Machine-learning estimates, not calculations

ML-estimated r2SCAN+rVV10 predicts that KPrO2(0001)/InSbS3(001) has an ideal work of separation of 0.56 J/m^2. ML-estimated r2SCAN+rVV10 predicts that R-3m Sb(0001) on R-3m NaTmS2(0001) (remark: this method failed a lab check: work of separation) has an ideal work of separation of 0.25 J/m^2. ML-estimated r2SCAN+rVV10 predicts that hexagonal NbN(10-10)/KMgF3(110) (remark: this method failed a lab check: work of separation) has an ideal work of separation of 0.55 J/m^2. ML-estimated r2SCAN+rVV10 predicts that CaAg(111)/As2SO6(001) (remark: this method failed a lab check: work of separation) has an ideal work of separation of 1.04 J/m^2. ML-estimated r2SCAN+rVV10 gives SnO2(101)/LaOS(110) an ideal work of separation of 1.17 J/m^2. ML-estimated r2SCAN+rVV10 predicts that Pa-3 PdAs2(111) on P63mc CdSe(0001)A (remark: this method failed a lab check: work of separation) has an ideal work of separation of 1.02 J/m^2. ML-estimated r2SCAN+rVV10 gives Zr5Te6(10-11)/AgAlSe2(101) (remark: this method failed a lab check: work of separation) an ideal work of separation of 0.54 J/m^2. ML-estimated r2SCAN+rVV10 predicts that Co(0001) in contact with fluorite-type NiSi2(111) (remark: this method has passed no lab check, and failed one on pairs that react) has an ideal work of separation of 3.54 J/m^2. ML-estimated r2SCAN+rVV10 predicts that ZrPtGe(100)/PdGe(101) has an ideal work of separation of 3.39 J/m^2. ML-estimated r2SCAN+rVV10 predicts that P-6m2 MoC(11-20) on P63mc ZnS(0001)A [4H polytype] (remark: this method failed a lab check: work of separation) has an ideal work of separation of 1.33 J/m^2. ML-estimated r2SCAN+rVV10 gives Ta2C(10-10)/NaF(100) (remark: this method failed a lab check: work of separation) an ideal work of separation of 1.33 J/m^2. ML-estimated r2SCAN+rVV10 gives Co2AlSi2(11-20)/AlInP2(100) [zincblende (110)] (remark: this method failed a lab check: work of separation) an ideal work of separation of 1.8 J/m^2. ML-estimated r2SCAN+rVV10 predicts that NiSb2(010)/fcc Co(110) has an ideal work of separation of 2.71 J/m^2. ML-estimated r2SCAN+rVV10 predicts that RbTbSe2(10-14)/Sr2Ge(010) has an ideal work of separation of 0.83 J/m^2. ML-estimated r2SCAN+rVV10 gives Cr(110) in contact with orthorhombic perovskite-type CaSnO3(001) (remark: this method failed a lab check: a work of adhesion's change between two substrates) an ideal work of separation of 3.22 J/m^2. ML-estimated r2SCAN+rVV10 predicts that Fm-3m SrS(100) on R-3m NaLuS2(10-14) has an ideal work of separation of 0.44 J/m^2. ML-estimated r2SCAN+rVV10 gives PtSi(100)/NbIr(101) an ideal work of separation of 3.73 J/m^2. ML-estimated r2SCAN+rVV10 predicts that Pm-3m PdCu3(100) on Pnma SrHfO3(101) (remark: this method failed a lab check: work of separation) has an ideal work of separation of 1.44 J/m^2. ML-estimated r2SCAN+rVV10 predicts that Fe(111)/Ag(110) has an ideal work of separation of 2.47 J/m^2. ML-estimated r2SCAN+rVV10 gives CoAl(110) in contact with TiAl-ended antiperovskite-type Ti3AlC(001) (remark: this method has passed no lab check, and failed one on pairs that react) an ideal work of separation of 3.46 J/m^2. ML-estimated r2SCAN+rVV10 gives Pm-3m ZrRh3(111) on Fm-3m Al(100) an ideal work of separation of 4.42 J/m^2. ML-estimated r2SCAN+rVV10 gives P-3m1 SiTe2(0001) on Pm-3m TiIr3(100) an ideal work of separation of 3.06 J/m^2. ML-estimated r2SCAN+rVV10 gives Mo2C(010)/NbP(103) an ideal work of separation of 3.71 J/m^2. ML-estimated r2SCAN+rVV10 predicts that F-43m AlAs(110) on Cmc21 Sr2Nb2O7(010) has an ideal work of separation of 1.23 J/m^2.